| crystal | symmetry | theory | result |
|---|---|---|---|
| Ca2YSnN | P4/mmm | ML-r2SCAN meta-GGA | plasma frequency 0.8 eV |
| Sr4ZnSn8 | Pmm2 | ML-r2SCAN meta-GGA | plasma frequency 4.0 eV |
| LaYAl10Rh4 | Immm | ML-r2SCAN meta-GGA | unscreened plasma frequency ωp from the r²SCAN functional 3.8 eV |
| TiMo4Co3 | P4/nmm | ML-r2SCAN meta-GGA | plasma frequency 3.6 eV |